formula, space group, case, functional, remark, result
ZnMnIrO6, P321, -, ML-r2SCAN+U, -, formation energy -1.32 eV per atom
Zr2Si on O-terminated diamond(111), -, -, ML-r2SCAN with HSE06 band edges, this method failed a lab check, electron barrier 3.48 eV
CsZnTl4, Pmna, -, ML-r2SCAN, -, plasma frequency 3.73 eV
Si14H20AlN10O8, P-1, -, ML-r2SCAN+rVV10, -, predicted band gap 2.95 eV
Zn2SnSiAs4, I-4, substitutional aluminum on the zinc site (Al_Zn), ML-r2SCAN with HSE06 band edges, further charges may be stable, transition level above valence band (+1/0) 1.36 eV
"SiSn (Sn content 3.125%)/SiGe (Ge content 68.75%) heterojunction, coherently strained to (110)-oriented Ge", -, -, ML-HSE06+SOC, this method failed a lab check, electron barrier from the first layer into the second 0.37 eV
(1 3 0) Sr2InAlSe5 surface, Cmc21, from the bulk band edges, ML-r2SCAN+rVV10, -, ionization potential 5.57 eV
ScPd on InGaP2(001), -, -, ML-r2SCAN, -, interface energy -0.30 J/m²